Predictions of a model fitted to DFT for possibly hypothetical materials

Ti10VSnSb4 (#97) by ML-DFT-r2SCAN → plasma frequency 1.84 eV
MgIn9Bi2 (#123) by ML-r2SCAN, from the Fermi surface → mean plasma frequency 6.23 eV
ZrCo4Cu (F-43m) by ML-DFT-r2SCAN → plasma frequency 3.81 eV
MnIn2Ni6Pt3 (#225) by ML-DFT-r2SCAN → plasma frequency 4.83 eV